According to ML-r²SCAN+rVV10, Si2Sb2Te (space group P-43n) has a Poisson ratio of 0.27.
At the ML-DFT (r2SCAN) level, RhVO4 (space group Imma) shows a Poisson ratio of 0.30.
According to ML-DFT (r2SCAN), K2Pt(NBr2)4Cl2 (space group P-1) has a Poisson ratio of 0.30.
According to ML-DFT (r2SCAN), Sc17Ga6Co3Sn2 (space group P4/mmm) has a Poisson ratio of 0.23.
According to ML-DFT (r2SCAN), V6MoFe2 (space group P-1) has a Poisson ratio of 0.28.
According to ML-DFT (r2SCAN), LaRu2RhO8 (space group P-4n2) has a Poisson ratio of 0.34.
At the ML-DFT (r2SCAN) level, Ti4NiCu (space group P4/mcc) shows a Poisson ratio of 0.40.
According to ML-DFT (r2SCAN), Al8Ge (space group I4/mmm) has a Poisson ratio of 0.34.
According to ML-DFT (r2SCAN), AlHf2Ru4 (space group R-3m) has a Poisson ratio of 0.34.
According to ML-r²SCAN+rVV10, Rb2BeTe2 (space group Ibam) has a Poisson ratio of 0.31.
At the ML-DFT (r2SCAN) level, Ge3AuN (space group Pm-3m) shows a Poisson ratio of 0.33.
At the ML-DFT (r2SCAN) level, La4C2B5 (space group C2/m) shows a Poisson ratio of 0.26.
At the ML-DFT (r2SCAN) level, Ti8C3O3N (space group R-3m) shows a Poisson ratio of 0.25.
According to ML-r²SCAN+rVV10, Nb10TeS3 (space group P4mm) has a Poisson ratio of 0.28.
At the ML-DFT (r2SCAN) level, YPtIn5 (space group P4/mmm) shows a Poisson ratio of 0.33.
According to ML-DFT (r2SCAN), PtInSn (space group Cmcm) has a Poisson ratio of 0.35.
According to ML-DFT (r2SCAN), Ti10Al6N (space group P-31m) has a Poisson ratio of 0.25.
According to ML-DFT (r2SCAN), Ag8Ga (space group I4/mmm) has a Poisson ratio of 0.38.
According to ML-DFT (r2SCAN), HfCo4Si3Sn4 (space group P1) has a Poisson ratio of 0.28.
At the ML-DFT (r2SCAN) level, HfSnBi (space group Fddd) shows a Poisson ratio of 0.27.
At the ML-DFT (r2SCAN) level, Y6CrSi2Te14 (space group P1) shows a Poisson ratio of 0.29.
At the ML-DFT (r2SCAN) level, Sc2Ni10SnP2 (space group P2_1/c) shows a Poisson ratio of 0.32.
At the ML-r²SCAN+U level, Ti2NiPtO6 (space group P2_1/c) shows a Poisson ratio of 0.33.
At the ML-DFT (r2SCAN) level, Zr2HfPd3 (space group P-3m1) shows a Poisson ratio of 0.42.